Properties predicted by machine learning for possibly hypothetical materials

ML-r2SCAN+SOC run on Te16H14FAsO (P21) finished: SOC-induced valence-band spin splitting = 30.38 meV
ML-r2SCAN+SOC run on monoclinic C8H14N2O9Pb (C2/c) finished: SOC-induced valence-band spin splitting = 0.00 meV
ML-r2SCAN+SOC run on orthorhombic ordered Sc2Se1.5S1.5 (Pmc21) finished: SOC-induced valence-band spin splitting = 0.00 meV
ML-r2SCAN+SOC run on monoclinic CaSnSe2 (calcium tin selenide) (Pm) finished: SOC-induced valence-band spin splitting = 57.12 meV
ML-r2SCAN+SOC run on rhombohedral MgAl2SiF12 (R-3) finished: SOC-induced valence-band spin splitting = 0.00 meV
ML-r2SCAN+SOC run on Ca2GeB2O7 (P-421m) finished: SOC-induced valence-band spin splitting = 0.02 meV
ML-r2SCAN+SOC run on RbAtF2 (R-3m) finished: SOC-induced valence-band spin splitting = 0.00 meV
ML-r2SCAN+SOC run on monoclinic BaAl2TeO6 (C2/c) finished: SOC-induced valence-band spin splitting = 0.00 meV
ML-r2SCAN+SOC run on cubic Gd2Pt2O7 (gadolinium platinum oxide) (Fd-3m) finished: SOC-induced valence-band spin splitting = 0.00 meV
ML-r2SCAN+SOC run on LiBaBr3 (R3c) finished: SOC-induced valence-band spin splitting = 0.49 meV
ML-r2SCAN+SOC run on monoclinic C10H14NO5As (P21) finished: SOC-induced valence-band spin splitting = 0.02 meV
ML-r2SCAN+SOC run on trigonal LiZn2ScS4 (lithium zinc scandium sulfide) (P-3m1) finished: SOC-induced valence-band spin splitting = 0.00 meV
ML-r2SCAN+SOC run on Cs2AlBr5 (P4/mmm) finished: SOC-induced valence-band spin splitting = 0.00 meV
ML-r2SCAN+SOC run on orthorhombic Ni3(AsO4)2 finished: SOC-induced valence-band spin splitting = 0.00 meV
ML-r2SCAN+SOC run on trigonal LiP3O8 (P-3) finished: SOC-induced valence-band spin splitting = 0.00 meV
ML-r2SCAN+SOC run on GeCdBr2 (R-3m) finished: SOC-induced valence-band spin splitting = 0.00 meV